Within ML-r2SCAN meta-GGA, the (10-11) surface of LiCaFeN2 in P3m1 (from the bulk band edges) is found to have an ionization energy of 2.7 eV.